Surrogate-model predictions

TiS$_{3}$(001) deposited on Ge(110)
functional: surrogate r2SCAN+rVV10
ideal work of separation (W$_{sep}$): 0.58 J m⁻²

Co$_{2}$MnSi(110) deposited on KH(110)
functional: surrogate r2SCAN+rVV10
remark: this method failed a lab check: work of separation
ideal work of separation (W$_{sep}$): 1.25 J m⁻²